ML estimates for known or invented materials (not simulated directly).

NbAs(101) on a ferroelectric orthorhombic HfO2(100) substrate by ML-r²SCAN+rVV10 (remark: this method failed a lab check) -> work of interfacial separation 1.5 J/m^2
Cmcm NbB(010) on Fm-3m SrSe(100) by ML-r²SCAN+rVV10 (remark: this method failed a lab check) -> work of interfacial separation 1.2 J/m^2
AlGaN2(010) [wurtzite (10-10)] on an InSe(0001) (P-6m2) substrate by ML-r²SCAN+rVV10 (remark: this method failed a lab check) -> work of interfacial separation 0.4 J/m^2
I41/amd Sn(100) on R3m InGaZnO4(11-20) by ML-r²SCAN+rVV10 (remark: this method failed a lab check) -> work of interfacial separation 0.9 J/m^2
Im-3m W(110) on R-3m AgScO2(0001) by ML-r²SCAN+rVV10 (remark: this method failed a lab check) -> work of interfacial separation 2.0 J/m^2
P63mc BeO(11-20) on P2/c InTaO4(010) by ML-r²SCAN+rVV10 (remark: this method failed a lab check) -> work of interfacial separation 1.6 J/m^2
P-3m1 AgScSe2(0001) on Pm-3n Nb3Te(110) by ML-r²SCAN+rVV10 (remark: this method failed a lab check) -> work of interfacial separation 2.8 J/m^2
Pnma TiSi(210) on R3m GeTe(11-20) by ML-r²SCAN+rVV10 (remark: this method failed a lab check) -> work of interfacial separation 1.2 J/m^2
Cs2O(0001) on a CuPN2(110) substrate by ML-r²SCAN+rVV10 (remark: this method failed a lab check) -> work of interfacial separation 0.6 J/m^2
Ir4Si5(001) on a B2O3(01-11) substrate by ML-r²SCAN+rVV10 (remark: this method failed a lab check) -> work of interfacial separation 0.6 J/m^2
MnAs(10-10) on an AlSb(110) substrate by ML-r²SCAN+rVV10 (remark: this method failed a lab check) -> work of interfacial separation 1.0 J/m^2
RbCaF3(110) on a HgCdTe2(112) [zincblende (110)] substrate by ML-r²SCAN+rVV10 (remark: this method failed a lab check) -> work of interfacial separation 0.5 J/m^2
F-43m ZnS(110) on P21/c TaON(111) by ML-r²SCAN+rVV10 (remark: this method failed a lab check) -> work of interfacial separation 0.7 J/m^2
La2Zr2O7(110) on a Co2Al9(001) substrate by ML-r²SCAN+rVV10 (remark: this method failed a lab check) -> work of interfacial separation 1.3 J/m^2
InAs(110) on a BeTe(110) substrate by ML-r²SCAN+rVV10 (remark: this method failed a lab check) -> work of interfacial separation 0.9 J/m^2
LaOS(111) on a Rb2PbCl6(111) substrate by ML-r²SCAN+rVV10 (remark: this method failed a lab check) -> work of interfacial separation 0.8 J/m^2
Fm-3m ThGe(100) on I41/amd NbBO4(100) by ML-r²SCAN+rVV10 (remark: this method failed a lab check) -> work of interfacial separation 1.4 J/m^2
BaWO4(001) on a SrS2(100) substrate, coincidence cell 2 by ML-r²SCAN+rVV10 (remark: this method failed a lab check) -> work of interfacial separation 0.7 J/m^2
AgScO2(0001) on a rhombohedral MoS2(0001) substrate by ML-r²SCAN+rVV10 (remark: this method failed a lab check) -> work of interfacial separation 0.9 J/m^2
hexagonal CdS(10-10) on a V5Si3(101) substrate by ML-r²SCAN+rVV10 (remark: this method failed a lab check) -> work of interfacial separation 2.0 J/m^2
Cu(100) on a monoclinic Ga2O3(100) substrate by ML-r²SCAN+rVV10 (remark: this method failed a lab check) -> work of interfacial separation 1.0 J/m^2
Ti(0001) on a Ga2AsP(100) [zincblende (110)] substrate by ML-r²SCAN+rVV10 (remark: this method failed a lab check) -> work of interfacial separation 3.0 J/m^2
PtGe(011) on a Sm(0001) substrate by ML-r²SCAN+rVV10 (remark: this method failed a lab check) -> work of interfacial separation 3.2 J/m^2
Cmcm CaAg(010) on P63/mmc Ta2AlC(0001), fit 2 by ML-r²SCAN+rVV10 (remark: this method failed a lab check) -> work of interfacial separation 2.3 J/m^2